Estimates, from a fitted model

For each compound: ML-estimated band-gap energy [eV]; ML-estimated volume per atom [Å³]
B₀.₂Ga₀.₈N, 3.86, 10.37
Cs₆Ho₂₁Se₃₄Br, 1.89, 30.2
KGa(SiSe₃)₂, 2.78, 26.6
Cs₁.₉K₀.₁PtBr₆, 1.83, 33.5
Dy₂Nb₂O₇Cl₂, 3.74, 15.37
Ca₁.₅Sr₁.₅N₂, 1.70, 20.3
Ir₀.₆₇Se₀.₁S₁.₉, 1.51, 16.79
Sc₂BeS₄, 2.47, 19.33
Ca₃Nb₅NO₁₄, 2.92, 12.53
NaGdV₄O₁₂, 2.70, 13.86
LuAl₆Tl₃P₄S₆, 1.93, 23.0
SrCdGeSe₄, 2.45, 27.6
C8.73N0.27H13, 3.61, 8.45
ScTeAsS₃ [C2/m], 1.38, 24.3
EuRbSb, 0.80, 40.5
NaSiB₃O₇, 7.38, 10.27
CuGaTe0.37Se1.63, 1.51, 22.7
K₆SmDy₃V₂S₁₄, 1.65, 25.7
ZnHg3Cl4O2, 2.79, 22.3
Zn0.2Cd0.8Sb2Te4, 0.47, 31.4
Ca₂O₃.₅S₀.₅Si, 4.92, 14.50
Tb₃AlSn₂Se₈ [C2/m], 1.26, 25.5
Lu₂MoS₆, 1.62, 22.6
BCoO₃, 2.34, 8.10
Ba₁.₄Sr₀.₆LaNbO₆ [C2/m], 3.99, 15.64
Na₈GeS₆, 3.03, 22.4
Ba4GaNaSe6, 2.60, 30.3
Nd₂BP₃O₁₂ [P6₃/m], 7.46, 12.27
Sr2GeSe2O2, 2.88, 22.0
CrSiS₃, 1.65, 19.18
CdO₀.₁₈Te₀.₈₂, 1.10, 29.6
Rb2SrNb2Se11, 1.48, 29.3